Estimates only: a machine-learned model predicted what each named method would give, and no value below is a calculation or measurement. Some random noise has been added.

Using ML-estimated r2SCAN+rVV10, we find that the relaxed work of adhesion for an interface holding 8.2 atoms of Cl per square nanometre between W(110) and B-type pentoxide-type Nb₂O₅(110) (remark: this method failed a lab check: a work of adhesion's change between two substrates) is about 0.49 J m⁻².
We report the ML-estimated r2SCAN+rVV10 work of adhesion (energy per area to part the interface into relaxed surfaces, leaving the impurity where the energy is lower) for La-terminated X1 oxyorthosilicate-type La₂SiO₅(010) coated with Pt(111), with 3.2e14 C atoms per square centimetre at the boundary (remark: this method failed a lab check: a work of adhesion's change between two substrates) as 1.9 J m⁻².
The predicted relaxed work of separation (cost per unit area of detaching the film, with the impurity on the more favourable face) for a film of Bi(0001) on matlockite-type BiOCl(001) with O at a dose of 1.2e15 cm^-2 at the interface (remark: not checked against measurements), using ML-estimated r2SCAN, is about 0.1 J m⁻².
The ML-estimated r2SCAN+rVV10 value of the interfacial work of separation (both surfaces relaxed, impurity retained by the one that binds it more strongly) for the Cd(0001)/FeSi-type CoSi(110) interface with 1/4 ML of S (remark: this method has passed no lab check, and failed one on pairs that react) is 0.76 J m⁻².
Next is spinel-type ZnAl₂O₄(001) covered first with Ti at an areal density of 6.2 nm^-2 and then with Ni(111) (remark: not checked against measurements), where ML-estimated r2SCAN puts the interfacial work of separation at about 2.1 J m⁻².
For the relaxed adhesion energy (work per area to split the interface, minimized over which surface keeps the impurity) for the Ir(111)/wurtzite-type GaN(101̄0) stack with B at an areal density of 3.0 nm^-2 between the layers (remark: this method failed its lab check), the ML-estimated r2SCAN+rVV10 value is 3.0 J m⁻².
As for the Ir(001)/rutile-type RuO₂(110) interface after the addition of 8.9e14 H atoms per square centimetre (remark: this method has passed no lab check, and failed one on pairs that react), the interfacial work of separation (both surfaces relaxed, impurity retained by the one that binds it more strongly) with ML-estimated r2SCAN+rVV10 comes out at 1.40 J m⁻².
ML-estimated r2SCAN | the Na(110)/ruthenium diboride-type OsB₂(110) junction incorporating O impurities at 4.5e14 cm⁻² (remark: not checked against measurements) | work of adhesion (energy per area to part the interface into relaxed surfaces, leaving the impurity where the energy is lower) | about 1.7 J m⁻²
The value we adopt for the ML-estimated r2SCAN+rVV10 work of separation (relaxed, with the impurity staying on whichever surface gives the lower energy) of a film of Cu(001) on ζ-Fe2N-type Mo₂C(111) with 0.25 ML of S at the interface (remark: this method has passed no lab check, and failed one on pairs that react) is 2.27 J m⁻².
ML-estimated r2SCAN+rVV10 predicts the work of separation (relaxed separated slabs minus the joined interface, per unit area, with the impurity on its preferred side) for Ta(110) on molybdenum disilicide-type MoSi₂(001) with 6.5 atoms of H per square nanometre where the two meet (remark: this method has passed no lab check, and failed one on pairs that react) to be about 3.78 J m⁻².
In this work, the relaxed separation work for an interface holding S at an areal density of 8.4 nm^-2 between Mg(0001) and calcium hexaboride-type LaB₆(111) (remark: this method has passed no lab check, and failed one on pairs that react) at the ML-estimated r2SCAN+rVV10 level is 0.4 J m⁻².
Within the ML-estimated r2SCAN approximation, the impurity-modified work of separation for an interface holding 3.4e14 H atoms per square centimetre between W(110) and ζ-Fe2N-type V₂C(111) (remark: not checked against measurements) takes the value 3.66 J m⁻².
When Ru(0001) on rutile-type RuO₂(110) with 5.1 Al atoms per square nanometre trapped beneath the film (remark: this method has passed no lab check, and failed one on pairs that react) is treated with ML-estimated r2SCAN+rVV10, the relaxed adhesion energy (work per area to split the interface, minimized over which surface keeps the impurity) is 1.57 J m⁻².
For Cu(111) on ZrO₂(1̄11) (baddeleyite type) with 11.3 B atoms per square nanometre where the two meet (remark: this method failed a lab check: a work of adhesion's change between two substrates), the relaxed separation energy per unit area at the ML-estimated r2SCAN+rVV10 level of theory is 1.3 J m⁻².
Here the relaxed film-substrate work of separation for an interface holding a sheet density of 3.3e14 F atoms per cm² between NiAl(110) and rock salt-type HfN(001) (remark: this method has passed no lab check, and failed one on pairs that react) is given by ML-estimated r2SCAN+rVV10 as 1.3 J m⁻².
